These calculated values have been blurred a little, so none is exact

approximate HSE06 gives As on Ga's site next to interstitial H in zinc-blende GaAs in F-43m an energy gain upon As_Ga(0) + H_i(-1) → As_Ga–H_i(-1) of 0.87 eV.
approximate HSE06 predicts that a Cl_O substitution paired with substitutional N on the O sublattice in monoclinic ZrO2 in P21/c has a 0/-1 thermodynamic level (from VBM) of 5.33 eV.
approximate HSE06 gives a nearest-neighbor pair of magnesium in place of one aluminum atom and a C_Al substitution in corundum (Al2O3) a CBM-referenced depth of ε(+3/+2) of 7.81 eV.
approximate HSE06 gives titanium substituting for hafnium beside nitrogen substituting for oxygen in polar orthorhombic HfO2 a pair binding energy at total charge -1 of 0.24 eV.